# Learned estimates of DFT results for possibly hypothetical materials (not simulated directly)

Compound	Symmetry	Functional	Largest magnetic moment from the spin density integrated over an atomic sphere [μ_B]
SnCrRh$_{6}$ intermetallic	P4/mmm	ML-r²SCAN	2.63
Co2ZnF6	P42/mnm	ML-r²SCAN+U	2.62
barium strontium ruthenium oxide Ba$_{2}$SrRuO$_{6}$	Fm$\bar{3}$m	ML-r²SCAN	1.03
chromium cadmium molybdenum oxide Cr$_{3}$Cd$_{8}$MoO$_{20}$	C2	ML-r²SCAN	1.04
MgInCrS4	Imma	ML-r²SCAN	2.79
ordered Ta$_{2}$Si$_{0.75}$Ge$_{0.25}$Mo$_{6}$	P$\bar{3}$m1	ML-r²SCAN	0.34
barium lutetium molybdenum oxide Ba$_{2}$LuMoO$_{6}$	Cmcm	ML-r²SCAN+U	0.48
Y2Mn2Si2C	C2/m	ML-r²SCAN	2.21
niobium molybdenum silicide Nb$_{4}$Mo$_{2}$Si$_{5}$	Ibam	ML-r²SCAN	0.36
manganese palladium germanide MnPd$_{5}$Ge$_{4}$	P4/mmm	ML-r²SCAN	4.16
CrSiSe$_{3}$	C2	ML-r²SCAN+rVV10	2.97
Sr$_{2}$MnTeO$_{6}$	I4/m	ML-r²SCAN+U	4.14
ordered Ba$_{1.5}$Sr$_{0.5}$Cu$_{4}$P$_{5}$	I4/mmm	ML-r²SCAN	0.27
hafnium vanadium iron silicide HfVFeSi$_{2}$	P4/mmm	ML-r²SCAN	1.75
MnPdCuF6	P42nm	ML-r²SCAN	4.06
Ti2RuAu	P4/mmm	ML-r²SCAN	0.51